Surrogate-model predictions

compound; space group; case; method; result
bixbyite In2O3; Ia-3; C on O's site next to Se on O's site; ML-predicted HSE; pair binding energy (C(O) (q = +6) + Se(O) (q = +2) → (C(O)-Se(O)) (q = +8), > 0 is attractive) -2.22 eV
α-quartz SiO₂; P3₂21, #154; As–P complex (As(O)–P(Si)); estimated HSE; pair binding energy (As(O) (q = +2) + P(Si) (q = +1) → (As(O)-P(Si)) (q = +3), > 0 is attractive) -0.83 eV
wurtzite GaN; P63mc; B on Ga's site next to Si on N's site; estimated HSE; pair binding energy (B(Ga) (q = 0) + Si(N) (q = +5) → (B(Ga)-Si(N)) (q = +5), > 0 is attractive) 2.76 eV
monoclinic HfO₂; P2₁/c, #14; B–H complex (B(Hf)–Hᵢ); ML-predicted HSE; pair binding energy (B(Hf) (q = -1) + Hᵢ (q = +1) → (B(Hf)-Hᵢ) (q = 0), > 0 is attractive) 1.39 eV
ZnO; -; Cu–Hf complex (Cu(Zn)–Hf(Zn)); ML-estimated HSE; pair binding energy (Cu(Zn) (q = 0) + Hf(Zn) (q = +2) + e⁻ → (Cu(Zn)-Hf(Zn)) (q = +1), > 0 is attractive) 0.81 eV
HfZrO₄; Pc, #7; Be–Si complex (Be(Hf)–Si(Zr)), atomically ordered alloy; ML-predicted HSE; pair binding energy (Be(Hf) (q = +1) + Si(Zr) (q = +1) → (Be(Hf)-Si(Zr)) (q = +2), > 0 is attractive) 0.99 eV
cubic Y2O3; Ia-3; Al on Y's site next to Ba on Y's site; ML-predicted HSE; pair binding energy (Al(Y) (q = +1) + Ba(Y) (q = 0) → (Al(Y)-Ba(Y)) (q = +1), > 0 is attractive) 1.09 eV
monoclinic Ga₂O₃; -; I–Mo complex (I(O)–Mo(Ga)); ML-HSE; pair binding energy (neutral defects, > 0 is attractive) 0.2 eV
Ge; -; Ag–Fe complex (Ag(Ge)–Feᵢ); surrogate HSE; pair binding energy (Ag(Ge) (q = 0) + Feᵢ (q = +1) → (Ag(Ge)-Feᵢ) (q = +1), > 0 is attractive) 0.79 eV
C; Fd-3m; P on C's site next to Zn on C's site; estimated HSE; pair binding energy (P(C) (q = +1) + Zn(C) (q = -2) → (P(C)-Zn(C)) (q = -1), > 0 is attractive) 1.58 eV
α-Al₂O₃; -; Cl–Li complex (Cl(O)–Li(Al)); surrogate HSE; pair binding energy (neutral defects, > 0 is attractive) 8.57 eV
rutile GeO₂; P4₂/mnm, #136; Be–La complex (Be(Ge)–La(Ge)); ML-predicted HSE; pair binding energy (neutral defects, > 0 is attractive) 2.14 eV